# A fitted model's guesses for materials that may not exist (not simulated directly)

The (100) face of LaReO4(CO3) in Iba2, orthorhombic (from the bulk band edges) was studied in ML-r2SCAN meta-GGA, where its IP equals 8.36 eV.
Within ML-r2SCAN meta-GGA, the (10-1) face of yttrium pentaphosphide (YP5) in P21/m, monoclinic (from the bulk band edges) is found to have an IP of 5.34 eV.